{"compound": "PdZn on CdZnTe2(001)", "method": "ML-DFT-r2SCAN", "interface energy per unit area [J m-2]": 0.93}
{"compound": "Hf₅Si₃–Si (111) interface, with interfacial Ga", "method": "ML-DFT-r2SCAN", "interface energy per unit area [J m-2]": 0.94}
{"compound": "Rh on AlGaN2(000-1)", "method": "ML-DFT-r2SCAN", "interface energy per unit area [J m-2]": 1.36}
{"compound": "Ru₂Si–GaN (0001̄) interface", "method": "ML-DFT-r2SCAN", "interface energy per unit area [J m-2]": 1.91}
{"compound": "VIr–ZnO (0001) interface", "method": "ML-DFT-r2SCAN", "interface energy per unit area [J m-2]": -0.51}
{"compound": "MgCu₂–β-Ga₂O₃ (2̄01) interface", "method": "ML-DFT-r2SCAN", "interface energy per unit area [J m-2]": -2.27}
{"compound": "PdPb2 on SiGe(001)", "method": "ML-DFT-r2SCAN", "interface energy per unit area [J m-2]": 0.56}
{"compound": "AuPb₂–SiGe (100) interface", "method": "ML-DFT-r2SCAN", "interface energy per unit area [J m-2]": 0.66}
{"compound": "Zr3Ir on InP(110)", "method": "ML-DFT-r2SCAN", "interface energy per unit area [J m-2]": -0.85}
{"compound": "YGa₂–AlGaAs₂ (001) interface", "method": "ML-DFT-r2SCAN", "interface energy per unit area [J m-2]": 0.16}
{"compound": "Pd₂B–β-Ga₂O₃ (100) interface", "method": "ML-DFT-r2SCAN", "interface energy per unit area [J m-2]": 1.38}
{"compound": "LaPt₂–GaAs (100) interface", "method": "ML-DFT-r2SCAN", "interface energy per unit area [J m-2]": 0.11}
{"compound": "PdAs₂–AlP (110) interface", "method": "ML-DFT-r2SCAN", "interface energy per unit area [J m-2]": 1.06}
{"compound": "GdB₆–c-BN (110) interface", "method": "ML-DFT-r2SCAN", "interface energy per unit area [J m-2]": 3.83}
{"compound": "Mo₃Si–GaN (0001) interface", "method": "ML-DFT-r2SCAN", "interface energy per unit area [J m-2]": 1.86}
{"compound": "VPt–InAlAs₂ (001) interface", "method": "ML-DFT-r2SCAN", "interface energy per unit area [J m-2]": 0.85}
{"compound": "Ti₃Sb–AlN (101̄0) interface", "method": "ML-DFT-r2SCAN", "interface energy per unit area [J m-2]": 1.57}
{"compound": "TiAl–GaN (101̄0) interface", "method": "ML-DFT-r2SCAN", "interface energy per unit area [J m-2]": -0.27}
{"compound": "ScRh–CdTe (001) interface", "method": "ML-DFT-r2SCAN", "interface energy per unit area [J m-2]": 0.41}
{"compound": "Ni₃B–GaN (0001) interface", "method": "ML-DFT-r2SCAN", "interface energy per unit area [J m-2]": 1.94}
{"compound": "Ti₂AlC–CdSe (101̄0) interface", "method": "ML-DFT-r2SCAN", "interface energy per unit area [J m-2]": -0.78}
{"compound": "V₃Si–ZnTe (001) interface", "method": "ML-DFT-r2SCAN", "interface energy per unit area [J m-2]": 1.27}
{"compound": "Sc3CoC4 on H-terminated diamond(110)", "method": "ML-DFT-r2SCAN", "interface energy per unit area [J m-2]": 0.64}
{"compound": "W₂B–SiGe (110) interface", "method": "ML-DFT-r2SCAN", "interface energy per unit area [J m-2]": 1.70}